Output of a DFT surrogate for possibly hypothetical materials (not first-principles results):

compound  space group  method  ρλ along the most favorable axis [×10⁻¹⁶ Ω m²]
ZrPd5  P6/mmm  ML-DFT (r2SCAN)  11.3
Mg5In4Ge  P4/mmm  ML-DFT (r2SCAN)  8.3